Machine-learning estimates, not calculations

C2/c Cu6Sn5 (001) on Pm-3m Cu3Au (100) / surrogate r2SCAN+rVV10 / work of separation 2.61 J/m²
Cu(001) on AlN(10−10) (wurtzite structure) / surrogate r2SCAN+rVV10 (remark: this method failed its lab check) / work of separation 2.24 J/m²
Fm-3m Pd(110) on P4/mmm CoPt(101) / surrogate r2SCAN+rVV10 / work of separation 3.2 J/m²
P63/mmc CuS(0001) on P63mc AlN(10-10) / surrogate r2SCAN+rVV10 (remark: this method failed a lab check: work of separation) / work of separation 1.6 J/m²
interface between In (101) and MoB2 (01−12) (rhombohedral MoB2 type) / surrogate r2SCAN+rVV10 (remark: this method has passed no lab check, and failed one on pairs that react) / work of separation 2.3 J/m²
Pm-3m NiAl (110) on Fm-3m Ag (110) / surrogate r2SCAN+rVV10 / work of separation 2.51 J/m²
P63/mmc ZrNi3(10-10) on P63/mmc Hf2S(10-10) / surrogate r2SCAN+rVV10 / work of separation 3.43 J/m²
Pbam Bi2Al4O9(100) on P21/c LaTaO4(100) / surrogate r2SCAN+rVV10 / work of separation 0.89 J/m²
P6_3/mmc Sr (10-10) on P2_13 PdGa (100) / surrogate r2SCAN+rVV10 / work of separation 1.93 J/m²
Fm-3m ScSb (100) on Fm-3m LuN (100) / surrogate r2SCAN+rVV10 (remark: this method failed a lab check: work of separation) / work of separation 0.9 J/m²
P6_3/mmc Ti2GaN (0001) on Pm-3m LaPd3 (100) / surrogate r2SCAN+rVV10 / work of separation 4.71 J/m²
P4_2/n Hf3Ge (100) on P2_1/m ZrS3 (001) / surrogate r2SCAN+rVV10 (remark: this method failed a lab check: work of separation) / work of separation 2.61 J/m²
P-6m2 WC (10-10) on Fm-3m LaP (100) / surrogate r2SCAN+rVV10 (remark: this method failed a lab check: work of separation) / work of separation 1.77 J/m²
Pnma Cd2GeAs4 (001) on Pmc2_1 AlGaN2 (010) [wurtzite (10-10)] / surrogate r2SCAN+rVV10 / work of separation 0.88 J/m²
Pnnm CrB4(001) on I4/mmm TiGa3(101) / surrogate r2SCAN+rVV10 / work of separation 3.64 J/m²
Pm-3m HfRu (100) on P6_3/mmc SrAgP (0001) / surrogate r2SCAN+rVV10 (remark: this method failed a lab check: work of separation) / work of separation 2.63 J/m²
P6/mmm NbAu2(10-11) on P63/mmc Co(0001) / surrogate r2SCAN+rVV10 / work of separation 3.85 J/m²
Pm-3m SrMg (111) on R-3m CuInO2 (01-12) / surrogate r2SCAN+rVV10 (remark: this method failed a lab check: work of separation) / work of separation 1.6 J/m²
Cmcm CaPtO3 (010) on F-43m CdSe (110) / surrogate r2SCAN+rVV10 / work of separation 1.35 J/m²
P6/mmm TaB2 (0001) on Fm-3m SrF2 (111) / surrogate r2SCAN+rVV10 (remark: this method failed a lab check: work of separation) / work of separation 0.63 J/m²
I-4 Zr3Te (110) on Pm-3m ScPt3 (110) / surrogate r2SCAN+rVV10 / work of separation 5.81 J/m²
Pm-3m TiRu (110) on Cmcm NiB (111) / surrogate r2SCAN+rVV10 / work of separation 4.49 J/m²
P6/mmm YB2 (10-11) on P-4m2 InGaP2 (100) [zincblende (110)] / surrogate r2SCAN+rVV10 (remark: this method failed a lab check: work of separation) / work of separation 1.72 J/m²
Fm-3m LuS (100) on R-3m B6O (01-12) / surrogate r2SCAN+rVV10 (remark: this method failed a lab check: work of separation) / work of separation 2.82 J/m²
Pm-3m VTc (100) on Cmcm NiB (010) / surrogate r2SCAN+rVV10 / work of separation 5.38 J/m²
Fm-3m Pt (110) on Fm-3m Fe3Al (110) / surrogate r2SCAN+rVV10 / work of separation 5.41 J/m²
P63/mmc Ru(10-10) on P-3m1 CaMg2N2(10-11) / surrogate r2SCAN+rVV10 (remark: this method failed a lab check: work of separation) / work of separation 1.86 J/m²
P4_2/mnm IrO2 (101) on P6_3/mmc Ta2GaC (0001) / surrogate r2SCAN+rVV10 / work of separation 5.8 J/m²
Pbca ZnAs (010) on Fm-3m LiBr (110) / surrogate r2SCAN+rVV10 / work of separation 0.3 J/m²
C2/m Sr2Ru3O10 (100) on Fm-3m YH2 (111) / surrogate r2SCAN+rVV10 / work of separation 3.3 J/m²
Im-3m Fe (110) on Fm-3m CoSi2 (111) / surrogate r2SCAN+rVV10 / work of separation 4.14 J/m²
I4/mmm TaNi2 (110) on P6_322 Ni3N (0001) / surrogate r2SCAN+rVV10 / work of separation 5.31 J/m²